Machine-learning estimates (not simulated directly)

crystal  space group  system  functional  remark  (0/+1) donor level above the valence band [eV]
monoclinic HfSe3  P21/m  I substitutional on Se  ML-DFT-HSE06  further charges may be stable  0.9